Estimated by a model fitted to DFT

Pnnm CrB4(100) on I-42d CuInSe2(103)
functional: ML-r2SCAN+rVV10
remark: this method failed a lab check: work of separation
work of separation: 2.82 J/m²